compound; symmetry; functional; predicted bandgap energy [eV]
Ca1 F4 Li2; I4/mmm; ML-GW (G₀W₀@r2SCAN); 11.20